Predictions of a model fitted to DFT (not simulated directly)

MnPdRhS₄ (space group #74) by ML-r2SCAN -> plasma frequency ω_p 2.18 eV
La₁₀Ti₃Tc₂Sn₅ (space group #79) by ML-r²SCAN, from the Fermi surface -> direction-averaged plasma frequency 1.43 eV